Rb16Na2Co6PtO20 (space group I4/mmm) was studied in ML-hybrid DFT (HSE06), where its predicted E_gap equals 2.43 eV.